Surrogate-model predictions for materials that may not exist (not simulated directly).

When C<sub>11</sub>H<sub>9</sub>F<sub>2</sub>PO<sub>3</sub> in #4 is calculated with ML-HSE06, the predicted E<sub>gap</sub> is 4.76 eV.

When an In<sub>0.75</sub>Ga<sub>0.25</sub>As<sub>0.4375</sub>P<sub>0.5625</sub>/In<sub>0.6875</sub>Al<sub>0.125</sub>Ga<sub>0.1875</sub>As<sub>0.5</sub>P<sub>0.5</sub> heterostructure, strained to In<sub>0.625</sub>Al<sub>0.375</sub>As (001) is calculated with ML-HSE06 with spin–orbit coupling (remark: this method failed a lab check), the CBO (second layer relative to the first layer) is 0.13 eV.

When P at the O position (P<sub>O</sub>) in MgAg<sub>2</sub>GeO<sub>4</sub> in #82 is calculated with ML-r²SCAN with HSE06 band edges (remark: further charges may be stable), the charge-state transition level (+/0) referenced to the VBM is 1.03 eV.

We ran ML-r2SCAN on Au<sub>35</sub>Pt<sub>5</sub>Sn<sub>21</sub>Zn in #154 and found that its ΔH<sub>f</sub> is -0.15 eV/atom.

When Cu<sub>8</sub>La<sub>3</sub>Ca<sub>5</sub>O<sub>16</sub> in #123 is calculated with ML-PBEsol, the room-temperature resistivity is 21.5 μΩ·cm.

We ran ML-r²SCAN+rVV10 on orthorhombic GaFeF7 in Imma and found that its ΔH<sub>f</sub> is -2.46 eV/atom.

We ran ML-DD-RSH-CAM on Ni at the Mg position (Ni<sub>Mg</sub>) in Zn<sub>3</sub>MgO<sub>4</sub> in #8 (remark: further charges may be stable) and found that its charge-state transition level (+/0) referenced to the VBM is 2.39 eV.

We ran ML-HSE06 with spin–orbit coupling on CdTe/Cd0.375Mg0.625S0.375Te0.625 on Hg0.625Zn0.375Te(001) (remark: this method failed a lab check) and found that its CBO (second layer relative to the first layer) is 0.23 eV.